These calculated values have been blurred a little, so none is exact

beta-gallium sesquioxide, Fe_Ga-Li_Ga pair
functional: approximate hybrid DFT (HSE06)
binding energy (positive if they attract) (Fe_Ga(0) + Li_Ga(0) → Fe_Ga–Li_Ga(0)): 0.46 eV

4H-carborundum, As_Si-P_C pair
functional: approximate hybrid DFT (HSE06)
remark: As_Si–P_C(0) can rearrange into a lower defect
binding energy (positive if they attract) (As_Si(+1) + P_C(+1) + 2 e⁻ → As_Si–P_C(0)): 0.62 eV

m-hafnium(IV) oxide, F_O-S_O pair
functional: approximate hybrid DFT (HSE06)
remark: a level of F_O–S_O may be missing
binding energy (positive if they attract) (F_O(+1) + S_O(0) → F_O–S_O(+1)): 0.06 eV

cubic yttrium sesquioxide (Ia-3), Hf_Y-V_O pair
functional: approximate hybrid DFT (HSE06)
binding energy (positive if they attract) (Hf_Y(+1) + v_O(+2) → Hf_Y–v_O(+3)): -0.47 eV

cubic diamond (carbon), N_C-N_C pair
functional: approximate hybrid DFT (HSE06)
binding energy (positive if they attract) (N_C(0) + N_C(0) → N_C–N_C(0)): 3.79 eV

GaAs (gallium monoarsenide), Zn_Ga-H_i pair
functional: approximate hybrid DFT (HSE06)
binding energy (positive if they attract) (Fermi level at mid-gap): 0.7 eV

monoclinic zirconium(IV) oxide (P21/c), Hf_Zr-F_i pair
functional: approximate hybrid DFT (HSE06)
remark: Hf_Zr–F_i can rearrange into a lower defect; the host may rearrange around F_i(0); F_i can rearrange into a lower defect
binding energy (positive if they attract) (Hf_Zr(0) + F_i(0) → Hf_Zr–F_i(0)): -0.08 eV

quartz (silicon(IV) oxide) (P3221), Sn_Si-F_i pair
functional: approximate hybrid DFT (HSE06)
remark: Sn_Si–F_i can rearrange into a lower defect; F_i can rearrange into a lower defect
binding energy (positive if they attract) (Fermi level at the conduction band's bottom): -0.33 eV

HfSiO4 (I41/amd), vacancy of O next to a vacancy of Si
functional: approximate hybrid DFT (HSE06)
remark: the host may rearrange around v_O–v_Si(-4); v_O–v_Si(-4) may not be converged; v_O–v_Si can rearrange into a lower defect; v_Si(-4) may not be converged; v_Si can rearrange into a lower defect
binding energy (positive if they attract) (v_O(0) + v_Si(-4) → v_O–v_Si(-4)): -0.65 eV

ordered Hf0.5Zr0.5O2 (Pc), V_O-V_O pair, an ordered alloy
functional: approximate hybrid DFT (HSE06)
binding energy (positive if they attract) (v_O(-1) + v_O(-1) → v_O–v_O(-2)): 0.16 eV

Si (elemental silicon), Ga_Si-In_Si pair
functional: approximate hybrid DFT (HSE06)
binding energy (positive if they attract) (between neutral defects): 0.44 eV

wurtzite AlN (P63mc), C on N's site next to S on N's site
functional: approximate hybrid DFT (HSE06)
binding energy (positive if they attract) (C_N(+1) + S_N(+1) → C_N–S_N(+2)): 0.19 eV

GaN (gallium mononitride), Zn_Ga-V_Ga pair
functional: approximate hybrid DFT (HSE06)
remark: Zn_Ga–v_Ga(0) can rearrange into a lower defect; the host may rearrange around Zn_Ga–v_Ga(0); Zn_Ga–v_Ga can rearrange into a lower defect
binding energy (positive if they attract) (Zn_Ga(-1) + v_Ga(+1) → Zn_Ga–v_Ga(0)): 0.47 eV